Estimates, from a fitted model

Columns: ML-estimated highest phonon frequency [cm⁻¹]; ML-estimated room-temperature thermal conductivity [W/(m K)]; ML-estimated melting temperature [K]
Ge0.72Sn0.28 = 277 7.1 793
CrSeBr (chromium selenide bromide) = 294 3.7 1131
Rb6SmTe3Br21 = 207 0.35 902
BaGe2H6O8 = 2587 1.8 886
Mg5P3H = 759 3.9 1457
rhombohedral Si4N3 (R3m, No. 160) = 888 29 1742
F2 = 1108 2.3 78.0
NdLa6 = 124 10 1153
H4CP2O = 2748 2.5 372
BaK2GeS4 = 415 1.2 1306
RbAg5Te3 = 165 0.19 1039
B4.072Al0.15C = 1546 64 2509
RbCuF3 (rubidium copper trifluoride) = 485 2.0 1055
PbSn0.42Ti0.58O3 = 719 2.2 1471
monoclinic Ca6Tb3I19 (C2/c, No. 15) = 191 0.8 1038
Mg2W2O7 = 843 5.0 1742
K2CsAlF6 = 598 1.2 1164
Tm4SbIr = 191 2.3 1781
HErCr2O8 = 1565 3.1 1168
Rb2NaYCl6 = 287 1.0 1023
Sc0.9Lu0.1 = 231 12 1677
AgZrOP = 522 2.4 1709
Rb4CdP2 (R-3m) = 341 1.1 919
Cu2MoSe4 = 334 3.6 966
Co7NiSn4 = 288 13 1313
cubic Hg0.94Mg0.06Te (F-43m, No. 216) = 189 1.1 894
KN8 = 2161 2.4 477
NaVOF4 = 976 1.6 602
NiSiO3 (nickel metasilicate) = 1001 7.1 1771
KBa2IO6 = 722 1.4 1734
CaIr0.35Rh0.65O3 = 679 3.3 1674
KN(GeO3)3 = 1274 1.8 933